Neural-network predictions for possibly hypothetical materials:

When AlPt9Ti2 (P4/mmm, #123) is calculated with ML-DFT (r2SCAN), the shear modulus is 108 GPa.
We ran ML-r²SCAN with hybrid band edges on an a-BYO3 gate dielectric on SiGe (remark: a learned potential made the glass; this method failed a lab check) and found that its electron barrier is 2.73 eV.
When Sn3Ag2Zr3 (P-62m, #189) is calculated with ML-DFT (r2SCAN), the plasma frequency is 2.72 eV.
When YInO3/Sr0.5Pb0.5TiO3 on Ba0.5Sr0.5TiO3(001) is calculated with an ML model of a dielectric-dependent hybrid + SOC (remark: this method failed a lab check), the hole barrier from the first layer into the second is -0.87 eV.
We ran ML-DFT (r2SCAN) on a film of largely disordered PdZr on a-ZrO2, with 7 interfacial O atoms per nm² (remark: a learned potential made the glass) and found that its unrelaxed work of separation is 4.12 J/m².
We ran ML-DFT (r2SCAN) on the AgZrMg2HfLa14(111) surface (C2/m, #12) and found that its work function is 2.89 eV.
We ran ML-r²SCAN+U on a learned potential's paths on migration of the Dy vacancy in Nb2DyK3O8 (P-3m1, #164) (ion charge: 2, path: the easiest) and found that its migration barrier is 2.18 eV.
We ran ML-r²SCAN with HSE06's shift on amorphous Si49B35Al16 oxide (remark: a learned potential made the glass; this method failed a lab check) and found that its predicted Tauc gap is 7.50 eV.
We ran ML-r²SCAN with HSE06 band edges on F_S in corundum-type In2S3 (optimal growth conditions for forming the defect) (remark: further charges may be stable) and found that its formation energy with Fermi level in mid gap is -0.49 eV.
We ran ML-DFT (r2SCAN) on NbSn2 on GaP(001) and found that its interface energy is 0.95 J/m².
When a neutral O vacancy in AmSiO4 (I41/amd) (O-rich) is calculated with ML-DFT (r2SCAN), the formation energy is 3.31 eV.
We ran ML-r²SCAN with HSE06 band edges on V_Ir in TiIrO3 (Pbca, #61) (remark: further charges may be stable) and found that its transition level above valence band (0/-1) is 0.54 eV.